Machine-learning estimates, not calculations

Silicon-vacancy-assisted migration of silicon-site arsenic in 4H-SiC in No. 186 (q = 0) was studied in ML-predicted r2SCAN meta-GGA, where its migration barrier equals 4.64 eV.